Surrogate-model predictions

- 4H-SiC, single Ge atom replacing Si and Zn substituting for Si side by side: surrogate HSE06 (remark: shallow levels aren't counted) -1/-2 level, VBM-referenced 1.1 eV
- monoclinic ZrO2, La at a site normally held by Zr immediately neighbouring Ba at a site normally held by Zr: estimated HSE06 (remark: shallow levels aren't counted) transition level above valence band (+1/0) 0.5 eV